Properties predicted by machine learning for known or invented materials

1. trigonal Zn2N in P-3: ML-r2SCAN reflectance (550 nm) 31 %
2. tetragonal CaTiNi2Ge in I-4m2: ML-r2SCAN reflectance (550 nm) 51 %
3. Gd8AgAs2Se8 in P4mm: ML-r2SCAN reflectance (550 nm) 24 %
4. tetragonal CaAl6Sn in P4/mmm: ML-r2SCAN reflectance (550 nm) 77 %
5. Pd2Ba3 in I4/mmm: ML-r2SCAN reflectance (550 nm) 40 %
6. tetragonal NaPb3Ru2Te9 in P4/mmm: ML-r2SCAN reflectance (550 nm) 50 %
7. Ba2Mg6Au3 in P-62m: ML-r2SCAN reflectance (550 nm) 72 %
8. cubic Mg6Al2N in Fm-3m: ML-r2SCAN reflectance (550 nm) 70 %
9. tetragonal Gd2NbZn in P4/mmm: ML-r2SCAN reflectance (550 nm) 53 %
10. monoclinic Hf6WAl in C2/c: ML-r2SCAN reflectance (550 nm) 53 %
11. orthorhombic LiPb2 in Immm: ML-r2SCAN reflectance (550 nm) 77 %
12. orthorhombic SrNi5Ge3 in Cmcm: ML-r2SCAN reflectance (550 nm) 56 %